Estimated by a model fitted to DFT

Within surrogate r2SCAN+rVV10, Fm-3m BaF2(110) on C2/m CuNbO3(110) is found to have a work of separation of 1 J/m^2.
Within surrogate r2SCAN+rVV10, Cmcm Nb2B3(010) on P63/mmc Zr(10-10) is found to have a work of separation of 4.2 J/m^2.
Within surrogate r2SCAN+rVV10, Pm-3m Na<sub>3</sub>OCl(110) on Fd-3m ZnRh<sub>2</sub>O<sub>4</sub>(110) is found to have a work of separation of 2 J/m^2.
I4/mmm Bi<sub>2</sub>O<sub>2</sub>Se(103) on Fdd2 Au<sub>2</sub>O<sub>3</sub>(110) was studied in surrogate r2SCAN+rVV10, where its work of separation equals 2.2 J/m^2.